1. GaAs1−xSbx (x = 0.875)/GaAs1−xPx (x = 0.1875) heterostructure, pseudomorphic on In0.125Al0.875Sb(001): ML-HSE06 with spin–orbit coupling (remark: this method failed a lab check) band offset VBM(GaAs0.125Sb0.875) − VBM(GaAs0.8125P0.1875) 0.18 eV